Learned estimates of DFT results for real and hypothetical materials (not calculations).

We ran ML-r2SCAN+rVV10 on 1L-MoSSe (S side down)/Rh(110) and found that its unrelaxed work of separation is 1.83 J/m².

When 1L-GeSe/Ta(100) is calculated with ML-r2SCAN+rVV10, the unrelaxed work of separation is 5.36 J/m².

When 1L-MoSe2/Ag(111) is calculated with ML-r2SCAN+rVV10, the unrelaxed work of separation is 0.71 J/m².

When 1L-WSe2/VTe2 is calculated with ML-r2SCAN+rVV10, the unrelaxed work of separation is 0.29 J/m².

We ran ML-r2SCAN+rVV10 on 1L-PtTe2/ZrTe2 and found that its unrelaxed work of separation is 0.26 J/m².

We ran ML-r2SCAN+rVV10 on monolayer PdSe2 on TiTe2 and found that its unrelaxed work of separation is 0.27 J/m².

We ran ML-r2SCAN+rVV10 on monolayer SnS on 1T-TaS2 and found that its unrelaxed work of separation is 0.38 J/m².

When monolayer PbI2 on Pd(100) is calculated with ML-r2SCAN+rVV10, the unrelaxed work of separation is 1.61 J/m².

We ran ML-r2SCAN+rVV10 on 1L-α-In2Se3 (tetrahedral In down)/AuAl2(111) and found that its unrelaxed work of separation is 0.49 J/m².

We ran ML-r2SCAN+rVV10 on 1L-GeS/Rh(111) and found that its unrelaxed work of separation is 2.50 J/m².

We ran ML-r2SCAN+rVV10 on 1L-α-In2Se3 (octahedral In down)/Sc(0001) and found that its unrelaxed work of separation is 6.59 J/m².

When 1L-PtTe2/Sb(0001) is calculated with ML-r2SCAN+rVV10, the unrelaxed work of separation is 0.31 J/m².

We ran ML-r2SCAN+rVV10 on 1L-GeS/As(01-12) and found that its unrelaxed work of separation is 0.40 J/m².

We ran ML-r2SCAN+rVV10 on 1L-WSSe (Se side down)/Au(110) and found that its unrelaxed work of separation is 0.73 J/m².

We ran ML-r2SCAN+rVV10 on monolayer WSSe (Se side down) on Ni(111) and found that its unrelaxed work of separation is 1.03 J/m².

We ran ML-r2SCAN+rVV10 on 1L-InSe/1T-TaSe2 and found that its unrelaxed work of separation is 0.24 J/m².

We ran ML-r2SCAN+rVV10 on 1L-WSSe (S side down)/NiSi2(110) and found that its unrelaxed work of separation is 0.36 J/m².

When monolayer MoTe2 on Ag(100) is calculated with ML-r2SCAN+rVV10, the unrelaxed work of separation is 0.79 J/m².

When 1L-PtSe2/Ru(0001) is calculated with ML-r2SCAN+rVV10, the unrelaxed work of separation is 1.86 J/m².

When monolayer MoS2 on Ru(0001) is calculated with ML-r2SCAN+rVV10, the unrelaxed work of separation is 1.71 J/m².

When 1L-WS2/Ir(100) is calculated with ML-r2SCAN+rVV10, the unrelaxed work of separation is 1.66 J/m².

We ran ML-r2SCAN+rVV10 on 1L-h-BN/Cd(0001) and found that its unrelaxed work of separation is 0.32 J/m².

When monolayer PbI2 on TiN(100) is calculated with ML-r2SCAN+rVV10, the unrelaxed work of separation is 0.40 J/m².

We ran ML-r2SCAN+rVV10 on monolayer HfSe2 on PtTe2 and found that its unrelaxed work of separation is 0.26 J/m².

We ran ML-r2SCAN+rVV10 on 1L-SnSe2/Mo(111) and found that its unrelaxed work of separation is 6.47 J/m².

We ran ML-r2SCAN+rVV10 on 1L-MoSe2/Rh(110) and found that its unrelaxed work of separation is 1.57 J/m².

We ran ML-r2SCAN+rVV10 on 1L-α-In2Se3 (tetrahedral In down)/Bi(01-12) and found that its unrelaxed work of separation is 0.28 J/m².

We ran ML-r2SCAN+rVV10 on 1L-BiOBr/Cu3Au(111) and found that its unrelaxed work of separation is 0.41 J/m².

We ran ML-r2SCAN+rVV10 on 1L-Bi2Se3/Rh(100) and found that its unrelaxed work of separation is 3.67 J/m².

We ran ML-r2SCAN+rVV10 on monolayer α-In2Se3 (octahedral In down) on Cu(100) and found that its unrelaxed work of separation is 1.58 J/m².

We ran ML-r2SCAN+rVV10 on monolayer MoS2 on IrO2(110) and found that its unrelaxed work of separation is 0.54 J/m².